Machine-learning estimates, not calculations

P63/mmc TiSe(10-10) on P63/mmc VP(10-10) by ML-predicted r²SCAN+rVV10 → work of interfacial separation 1.6 J/m2
hexagonal CuScO2(10-10) covered by stannite Cu2CdSnTe4(103) by ML-predicted r²SCAN+rVV10 → work of interfacial separation 0.6 J/m2
cubic SrSe(100) covered by cubic Li2Te(110) by ML-predicted r²SCAN+rVV10 → work of interfacial separation 0.6 J/m2
cubic ScPt3(100) covered by bcc Ta(110) by ML-predicted r²SCAN+rVV10 → work of interfacial separation 6.1 J/m2
spinel ZnCr2O4(111) covered by MAX-phase Ti2GaN(0001) by ML-predicted r²SCAN+rVV10 (remark: this method failed a lab check: work of separation) → work of interfacial separation 3.5 J/m2
trigonal MgI2(0001) covered by rhombohedral KErS2(10-11) by ML-predicted r²SCAN+rVV10 → work of interfacial separation 0.2 J/m2
P63/mcm Hf5Si3(10-10) on Fd-3m NdPt2(110) by ML-predicted r²SCAN+rVV10 → work of interfacial separation 4.2 J/m2
cubic Rb2O(100) covered by rock-salt TmN(100) by ML-predicted r²SCAN+rVV10 → work of interfacial separation 0.3 J/m2
Ce(001) on YB2(10−11) (aluminium diboride structure) by ML-predicted r²SCAN+rVV10 (remark: this method has passed no lab check, and failed one on pairs that react) → work of separation (WoS) 2.5 J/m2
Fm-3m PbTe(110) on Cc Cu2SiS3(010) by ML-predicted r²SCAN+rVV10 → work of interfacial separation 0.5 J/m2
I4/mcm Mo2B(101) on P6/mmm La10Si8O3(10-10) by ML-predicted r²SCAN+rVV10 → work of interfacial separation 2.9 J/m2
cubic ZnSe(111)A covered by hexagonal Mg(0001) by ML-predicted r²SCAN+rVV10 (remark: this method failed a lab check: work of separation) → work of interfacial separation 0.8 J/m2